Machine-learning estimates, not calculations

beta-silicon nitride [P6_3/m], zirconium atom occupying a silicon lattice site adjacent to an aluminum atom occupying a silicon lattice site by estimated hybrid DFT (HSE06) => complex binding energy (energy cost of separating the pair) for Al_Si¹⁻ + Zr_Si⁰ → (Al_Si-Zr_Si)¹⁻ -0.03 eV
hexagonal La2O3 [P-3m1], P on La's site next to interstitial Cu by ML-estimated hybrid DFT (HSE06) => complex binding energy (energy cost of separating the pair) for P_La⁰ + Cu_i¹⁺ → (P_La-Cu_i)¹⁺ 1.06 eV
gallium(III) phosphide (GaP), molybdenum atom occupying a gallium lattice site adjacent to a fluorine atom occupying a phosphorus lattice site by surrogate hybrid DFT (HSE06) => complex binding energy (energy cost of separating the pair) for F_P¹⁺ + Mo_Ga⁰ → (F_P-Mo_Ga)¹⁺ 1.18 eV
silicon (Si), substitutional oxygen adjacent to substitutional arsenic by estimated hybrid DFT (HSE06) => complex binding energy (energy cost of separating the pair) for As_Si¹⁺ + O_Si¹⁻ → (As_Si-O_Si)⁰ 1.62 eV
gallium(III) nitride (GaN), beryllium at an interstitial site adjacent to a silicon atom occupying a gallium lattice site by ML-estimated hybrid DFT (HSE06) => complex binding energy (energy cost of separating the pair) for Si_Ga¹⁺ + Be_i²⁺ + 2 e⁻ → (Si_Ga-Be_i)¹⁺ -0.2 eV
sapphire (aluminium oxide), aluminum monovacancy adjacent to a manganese atom occupying an aluminum lattice site by ML-estimated hybrid DFT (HSE06) => complex binding energy (energy cost of separating the pair) for Fermi level in the middle of the gap -0.08 eV
zinc(II) oxide (ZnO), interstitial zinc adjacent to a carbon atom occupying an oxygen lattice site by estimated hybrid DFT (HSE06) => complex binding energy (energy cost of separating the pair) for Fermi level in the middle of the gap 1.26 eV
germanium (Ge), lithium at an interstitial site adjacent to substitutional tantalum by ML-estimated hybrid DFT (HSE06) => complex binding energy (energy cost of separating the pair) for neutral defects 0.05 eV
β-gallia, iron atom occupying a gallium lattice site adjacent to a carbon atom occupying an oxygen lattice site by ML-estimated hybrid DFT (HSE06) => complex binding energy (energy cost of separating the pair) for C_O¹⁻ + Fe_Ga⁰ → (C_O-Fe_Ga)¹⁻ 0.12 eV
h-BN [P63/mmc], C on N's site next to Ca on B's site by ML-hybrid DFT (HSE06) => complex binding energy (energy cost of separating the pair) for C_N¹⁻ + Ca_B¹⁻ → (C_N-Ca_B)²⁻ -1.41 eV
anatase TiO2 [I41/amd], Nb on Ti's site next to Re on Ti's site by surrogate hybrid DFT (HSE06) => complex binding energy (energy cost of separating the pair) for neutral defects 0 eV
monoclinic hafnium dioxide [P2_1/c], silicon atom occupying a hafnium lattice site adjacent to a molybdenum atom occupying a hafnium lattice site by ML-hybrid DFT (HSE06) => complex binding energy (energy cost of separating the pair) for neutral defects 0.1 eV
zinc telluride (ZnTe), zirconium atom occupying a zinc lattice site adjacent to a sulfur atom occupying a tellurium lattice site by surrogate hybrid DFT (HSE06) => complex binding energy (energy cost of separating the pair) for S_Te⁰ + Zr_Zn⁰ → (S_Te-Zr_Zn)⁰ 0.39 eV
alpha-quartz silicon dioxide [P3_221], interstitial oxygen adjacent to a beryllium atom occupying a silicon lattice site by estimated hybrid DFT (HSE06) => complex binding energy (energy cost of separating the pair) for Be_Si¹⁻ + O_i⁰ → (Be_Si-O_i)¹⁻ 2.16 eV
aluminum nitride (AlN), yttrium atom occupying an aluminum lattice site adjacent to a silver atom occupying an aluminum lattice site by ML-predicted hybrid DFT (HSE06) => complex binding energy (energy cost of separating the pair) for Ag_Al¹⁺ + Y_Al⁰ → (Ag_Al-Y_Al)¹⁺ 0.16 eV
gallium(III) arsenide (GaAs), indium atom occupying a gallium lattice site adjacent to a hafnium atom occupying a gallium lattice site by ML-predicted hybrid DFT (HSE06) => complex binding energy (energy cost of separating the pair) for Hf_Ga¹⁺ + In_Ga⁰ → (Hf_Ga-In_Ga)¹⁺ 0.01 eV
zinc-blende SiGe, chromium at an interstitial site adjacent to a germanium monovacancy, chemically ordered alloy by estimated hybrid DFT (HSE06) => complex binding energy (energy cost of separating the pair) for V_Ge¹⁻ + Cr_i¹⁺ → (V_Ge-Cr_i)⁰ 2.52 eV
sphalerite (zinc(II) sulfide), tin atom occupying a zinc lattice site adjacent to an aluminum atom occupying a zinc lattice site by ML-estimated hybrid DFT (HSE06) => complex binding energy (energy cost of separating the pair) for Al_Zn¹⁺ + Sn_Zn²⁺ → (Al_Zn-Sn_Zn)³⁺ -0.7 eV
magnesia (MgO), niobium atom occupying a magnesium lattice site adjacent to a nitrogen atom occupying an oxygen lattice site by ML-estimated hybrid DFT (HSE06) => complex binding energy (energy cost of separating the pair) for neutral defects 4.09 eV
rutile stannic oxide [P4_2/mnm], tin monovacancy adjacent to a magnesium atom occupying a tin lattice site by estimated hybrid DFT (HSE06) => complex binding energy (energy cost of separating the pair) for neutral defects 2.12 eV
HfSiO4 [I41/amd], W on Si's site next to a vacancy of Si by ML-estimated hybrid DFT (HSE06) => complex binding energy (energy cost of separating the pair) for Fermi level at the valence band maximum -0.42 eV
carbon (C) [Fd-3m], substitutional oxygen adjacent to substitutional nitrogen by surrogate hybrid DFT (HSE06) => complex binding energy (energy cost of separating the pair) for N_C⁰ + O_C¹⁻ → (N_C-O_C)¹⁻ 4.43 eV
wurtzite beryllia [P6_3mc], zinc atom occupying a beryllium lattice site adjacent to a phosphorus atom occupying a beryllium lattice site by ML-predicted hybrid DFT (HSE06) => complex binding energy (energy cost of separating the pair) for Fermi level at the valence band maximum -1.35 eV
IGZO (InGaZnO4) [P2/m], zinc on the gallium site adjacent to a beryllium atom occupying a zinc lattice site, chemically ordered alloy by ML-hybrid DFT (HSE06) => complex binding energy (energy cost of separating the pair) for Fermi level in the middle of the gap 0.07 eV
bixbyite indium sesquioxide, zirconium atom occupying an indium lattice site adjacent to a calcium atom occupying an indium lattice site by ML-hybrid DFT (HSE06) => complex binding energy (energy cost of separating the pair) for Ca_In⁰ + Zr_In¹⁺ → (Ca_In-Zr_In)¹⁺ 0.25 eV
cubic calcium fluoride, sulfur atom occupying a fluorine lattice site adjacent to a chlorine atom occupying a fluorine lattice site by estimated hybrid DFT (HSE06) => complex binding energy (energy cost of separating the pair) for Cl_F⁰ + S_F¹⁻ → (Cl_F-S_F)¹⁻ 0.69 eV
2H-MoS2 [P63/mmc], O on S's site next to interstitial N by ML-hybrid DFT (HSE06) => complex binding energy (energy cost of separating the pair) for O_S⁰ + N_i¹⁻ → (O_S-N_i)¹⁻ 0.48 eV
monoclinic zirconium oxide, zirconium on the oxygen site adjacent to an yttrium atom occupying a zirconium lattice site by estimated hybrid DFT (HSE06) => complex binding energy (energy cost of separating the pair) for Y_Zr¹⁻ + Zr_O²⁺ → (Y_Zr-Zr_O)¹⁺ 0.87 eV
HfZrO4 [Pc], Mg on Hf's site next to Na on Zr's site, an ordered alloy by ML-hybrid DFT (HSE06) => complex binding energy (energy cost of separating the pair) for Mg_Hf¹⁺ + Na_Zr⁰ → (Mg_Hf-Na_Zr)¹⁺ 1.37 eV
2H-tungsten disulphide, molybdenum atom occupying a tungsten lattice site adjacent to a molybdenum atom occupying a tungsten lattice site by ML-hybrid DFT (HSE06) => complex binding energy (energy cost of separating the pair) for Fermi level at the conduction band minimum -0.17 eV
cubic scandium(III) oxide [Ia-3], titanium atom occupying a scandium lattice site adjacent to an aluminum atom occupying a scandium lattice site by surrogate hybrid DFT (HSE06) => complex binding energy (energy cost of separating the pair) for Al_Sc⁰ + Ti_Sc¹⁻ → (Al_Sc-Ti_Sc)¹⁻ 0.13 eV
4H-silicon carbide, chromium at an interstitial site adjacent to a titanium atom occupying a silicon lattice site by ML-estimated hybrid DFT (HSE06) => complex binding energy (energy cost of separating the pair) for neutral defects 1.13 eV